| Formula | Symmetry | Case | Functional | Result |
|---|---|---|---|---|
| La2Pd4AlSn3 | P-4m2, No. 115 | - | ML-r²SCAN | elastic modulus c13 95 GPa |
| YAg2 | I41/amd | - | ML-r²SCAN | vibrational free energy F_vib at T = 50 K 18.2 meV atom⁻¹ |
| ZrPt2 | Fd-3m, No. 227 | (1 1 0) surface plane | ML-r²SCAN | directionally averaged tensile surface stress 1.47 N/m |
| La2MgPd3Ga4 | P-4m2, No. 115 | - | ML-r²SCAN | elastic modulus c11 127 GPa |
| BiTa2Se6 | R3m, No. 160 | - | ML-r2SCAN+rVV10 | Debye temperature from the mean lattice vibrational frequency 268 K |
| TbOs2Sn2 | I4mm | - | ML-r²SCAN | C_abs/V of a small sphere in water (400–700 nm) 14.0 μm²/μm³ |
| Ca(OLi)2 | C2/c | - | ML-r2SCAN shifted to the HSE06 gap | Δn (long-wavelength limit) 0.0200 |
| LiV(BiO4)F | P-1, No. 2 | at a temperature of 300 K | ML-r2SCAN+U | median group velocity v_g of the heat carriers 2.05 km/s |